- cubic TiPd$_6$Ag [Pm$\bar{3}$m, no. 221]: ML-r2SCAN incompressibility 175 GPa